tetragonal Sr₃Ca₅Cr₂Si₈Pt₆ in #115 was studied in ML-DFT-r2SCAN, where its plasma frequency equals 2.80 eV.

hexagonal Tc₂Ca in #194 was studied in ML-DFT-r2SCAN, where its plasma frequency equals 4.49 eV.

Within ML-DFT-r2SCAN, orthorhombic CoZrY₂ in #62 is found to have a plasma frequency of 1.72 eV.

monoclinic AgPt₃Y₄ in #6 was studied in ML-DFT-r2SCAN, where its plasma frequency equals 3.41 eV.

Within ML-DFT-r2SCAN, orthorhombic SnZn₃Y₂ in #69 is found to have a plasma frequency of 3.47 eV.

Y3Ni3Tl in I-4m2 was studied in ML-DFT-r2SCAN, where its plasma frequency equals 2.75 eV.

Within ML-DFT-r2SCAN, tetragonal PdCuZn₇Ti₂Hf in #99 is found to have a plasma frequency of 3.53 eV.

cubic InTlCa₂ in #225 was studied in ML-DFT-r2SCAN, where its plasma frequency equals 5.86 eV.